Surrogate-model predictions

ferroelectric orthorhombic hafnium dioxide, Fe-O pair (Fe_{i}–O_{i})
functional: estimated HSE06
binding energy of the complex for Fe_{i}^2+ + O_{i}^0 ⇌ (Fe_{i}-O_{i})^2+ (energy released on pairing): 0.65 eV

wurtzite gallium(III) nitride [P63mc], diffusion of the Sr_{Ga}-Va_{Ga} complex, net charge -4
functional: estimated HSE06
migration barrier: 2.61 eV

α-Al2O3 [R-3c], Ca on Al's site next to Fe on Al's site
functional: surrogate HSE06
remark: shallow levels aren't counted
(2−/3−) CTL above the VBM: 7.89 eV

3C-carborundum, Bi-vacancy pair (Bi_{C}–Va_{C})
functional: ML-predicted HSE06
remark: shallow levels aren't counted
(1+/0) CTL above the VBM: 1.77 eV

low quartz (silicon dioxide), substitutional Hf on the Si site neighboring interstitial vanadium
functional: surrogate HSE06
binding energy of the complex for Fermi level in the middle of the gap (energy released on pairing): 0.34 eV

elemental silicon-I, I-Si pair (I_{Si}–Si_{i})
functional: estimated HSE06
binding energy of the complex for I_{Si}^1+ + Si_{i}^0 ⇌ (I_{Si}-Si_{i})^1+ (energy released on pairing): 2.53 eV

wurtzite zinc(II) oxide [P63mc], P-Sn pair (P_{O}–Sn_{Zn})
functional: estimated HSE06
binding energy of the complex for P_{O}^1- + Sn_{Zn}^2+ ⇌ (P_{O}-Sn_{Zn})^1+ (energy released on pairing): 1.64 eV

ZrO2 [P42/nmc], N migration by the vacancy mechanism, tetragonal, on O's site, paired with a vacancy of O, charge +1
functional: estimated r²SCAN
migration barrier: 1.76 eV

HfZrO4 [Pc], Ti on Hf's site next to interstitial Mn, an ordered alloy
functional: estimated HSE06
remark: shallow levels aren't counted
(2−/3−) CTL above the VBM: 5.23 eV

zircon-type hafnium orthosilicate, Sr-vacancy pair (Sr_{Hf}–Va_{Si})
functional: ML-estimated HSE06
remark: shallow levels aren't counted
(0/1−) CTL above the VBM: 1.65 eV

rutile germanium oxide [P42/mnm], Cd-N pair (Cd_{Ge}–N_{i})
functional: estimated HSE06
binding energy of the complex for neutral pair from neutral constituents (energy released on pairing): 3.12 eV